Estimates, from a fitted model

For each compound: ML-estimated optical refractive index; ML-estimated mean atomic volume [Å³]
CrRh2O6, 2.7, 10.40
Pd5Ga4Rb6Br12I22, 2.2, 38.3
Tutton salt Tl2MnH12S2O14, 1.6, 11.16
AgRb3S2, 1.9, 35.5
MnBr3, 2.3, 27.7
YbRhO3, 2.9, 11.06
CuN2H6I2, 1.9, 15.13
GaNaK2F6 (Fm-3m), 1.4, 13.98